README: all listed values are machine-learned estimates of what the stated method would give and should not be cited as calculations or measurements. Some random noise has been added.

The estimated HSE06 result for the neutral binding energy (referenced to the two isolated neutral defects, positive if pairing is favoured) of the nearest-neighbour pair of a vacancy left by a missing O atom and As on the O sublattice in bixbyite Sc2O3 is 4.6 eV.
Estimated HSE06 predicts the binding energy for the nearest-neighbour configuration of an extra Ag atom between lattice sites and a single C atom replacing Sc in bixbyite Sc2O3 (remark: all defects neutral) to be 2.22 eV.
The estimated HSE06 result for the defect-pair binding energy of a vacancy on the O sublattice and Ge on the Zr sublattice side by side in Hf0.5Zr0.5O2 in hafnia's polar orthorhombic form, with Hf and Zr in alternate (001) planes (remark: all defects neutral) is 1.0 eV.
Estimated HSE06 puts the binding energy (separated minus paired, all defects neutral) for the first-neighbour pair formed by an extra Mn atom between lattice sites and substitutional Mo on the Al site in AlAs (F-43m) at about 1.5 eV.
For a single P atom replacing Se and substitutional Pd on the Mo site side by side in monolayer MoSe2, estimated HSE06 gives the binding energy (cost of moving the two defects far apart, all species neutral) as 0.86 eV.
Note that the estimated HSE06 binding energy (separated minus paired, all defects neutral) for the nearest-neighbour configuration of the Zn_i defect and the P_O substitutional defect in Al2O3 (C2/m) is about 3.75 eV.
The estimated HSE06 value of the defect-defect binding energy for the 1NN complex of the Se-on-N substitution with an interstitial Na atom in BN (P63/mmc) (remark: all defects neutral) is about 0.2 eV.
Checked the estimated HSE06 neutral-pair binding energy for an extra N atom between lattice sites paired with one W atom in an interstitial position at nearest-neighbour distance in orthorhombic Si2N2O and got 5.48 eV.
What does estimated HSE06 give for the binding energy (drop in energy from two distant neutral defects to one neutral pair) of the nearest-neighbour pair of Ag on the Ga sublattice and Al at a site normally held by Zn in InGaZnO4? about 2.73 eV.
Turning to a single Pt interstitial with the Pd_Al substitutional defect as its nearest neighbour in α-Al2O3, the estimated HSE06 binding energy (cost of moving the two defects far apart, all species neutral) amounts to 2.7 eV.
For the nearest-neighbour configuration of one B atom in place of a host Mo atom and one S atom adsorbed on the sheet in monolayer MoS2 (remark: all defects neutral), the binding energy at the estimated HSE06 level of theory is about 1.2 eV.
In estimated HSE06, the binding energy (energy released when two neutral defects form a neutral pair) associated with one Cu atom in place of a host Sn atom next to Si substituting for Sn in SnO is about 0.8 eV.
At the estimated HSE06 level, the defect binding energy (pair and separate parts all uncharged, positive means bound) for cubic BN in which the B monovacancy has captured one Na atom in an interstitial position is about 11.0 eV.
Our estimated HSE06 estimate of the binding energy (separated minus paired, all defects neutral) for the nearest-neighbour configuration of H on the O sublattice and Li substituting for N in orthorhombic Si2N2O is about 0.4 eV.
With estimated HSE06, the defect binding energy (pair and separate parts all uncharged, positive means bound) for Bi at a site normally held by O paired with the As-on-Hf substitution at nearest-neighbour distance in polar orthorhombic HfO2 is 6.2 eV.
Method: estimated HSE06; property: binding energy (energy released when two neutral defects form a neutral pair); structure: a vacancy on the O sublattice directly beside substitutional Ag on the Zr site in ZrO2 (P21/c); value: 6.2 eV.
The pairing energy (isolated neutral defects minus neutral pair, positive if bound) obtained with estimated HSE06 for Pt at an interstitial site and the Sb-on-N substitution side by side in Si3N4 (P63/m) is about 1.47 eV.
Property: defect-pair binding energy (all species neutral, positive for attraction); system: P occupying one Mo site as a nearest neighbour of a single Cu adatom in monolayer MoTe2; estimated HSE06 value: about 2.8 eV.
